* CsTlP2S6 (Imm2), P on Tl's site: ML-r2SCAN+rVV10 with HSE06 band edges (remark: further charges may be stable) ε(0/1-) − Ev 2.3 eV
* monosodium phosphoramidate (NaPO3NH3) (P6_3, #173), C atom occupying a N lattice site (CN): ML-r2SCAN with HSE06 band edges (remark: further charges may be stable) ε(0/1-) − Ev 2.7 eV